Machine-learning estimates, not calculations

estimated HSE06 gives an interstitial Co atom with La at a site normally held by Hf as its nearest neighbour in monoclinic HfO2 (remark: shallow levels aren't counted) a 0/-1 ionization level above the VBM of 4.29 eV. estimated HSE06 predicts that Cl on C's site next to a vacancy of Si in 3C-SiC (F-43m) (remark: shallow levels aren't counted) has a E(+2/+1) − E_VBM of 0.9 eV.